Formula	Method	Remark	Ec − EF at the interface [eV]
HfN/diamond(001) contact	ML-r2SCAN with HSE06 band edges	this method failed a lab check	4.56